Formula  Functional  Unrelaxed separation energy per unit area [J/m^2]
1L-GaS supported on Ag(110)  ML-r²SCAN+rVV10  0.5
1L-BiOCl supported on TiN(100)  ML-r²SCAN+rVV10  0.6